Surrogate-model predictions for real and hypothetical materials (not calculations).

We ran ML-r2SCAN meta-GGA on Al3 Sn2 Sr2 [C2/m] and found that its reflectance at a wavelength of 550 nm is 55 %. We ran ML-r2SCAN meta-GGA on Co2 In1 Sc2 [Cmmm] and found that its λ × ρ0 is 18 ×10⁻¹⁶ Ω m². When C16 Cl20 O10 Zn1 [P-1] is calculated with ML-r2SCAN+rVV10 shifted to the HSE06 gap, the birefringence value (Δn) at λ = 589 nm is 0.18. We ran ML-r2SCAN meta-GGA on K3 O9 S3 Sb7 [P63] and found that its estimated dE_g/d ln V is 0.8 eV. When Rb6 S4 Zn1 [P63mc] is calculated with ML-r2SCAN+rVV10, the splitting between the lowest and second-lowest conduction bands is 1.2 eV. When Ag4 Ca1 Mg1 Pt2 [R-3m] is calculated with ML-r2SCAN meta-GGA, the S-wave velocity VS is 1.7 km s⁻¹. We ran ML-r2SCAN meta-GGA on Bi1 La1 Ni1 Rh1 Sb1 [P4/nmm] and found that its minimum Drude plasma frequency over polarization directions is 2.5 eV. When Ge1 Mn2 Ni9 [P4/mmm] is calculated with ML-DFT (PBEsol), the maximum local magnetic moment is 3.0 Bohr magnetons. When As1 Bi1 Li6 Ni2 O10 [I4/m] (for T = 300 K) is calculated with ML-r2SCAN meta-GGA, the 90% thermal conductivity accumulation frequency is 171 cm-1. We ran ML-r2SCAN meta-GGA on Al1 Pd2 Ti1 Zn4 [F-43m] and found that its N(EF) with SOC is 0.39 per eV per atom. We ran ML-DD-r2SCANH with spin-orbit coupling on ordered Mg0.25Hg0.75Se [I-42m] and found that its energy by which the lowest direct gap exceeds the band gap with the DD-r2SCANH functional is 0.00 eV. We ran ML-r2SCAN meta-GGA on lanthanum niobate [P21/c] and found that its Debye temp. (from avg. phonon frequency) is 639 K.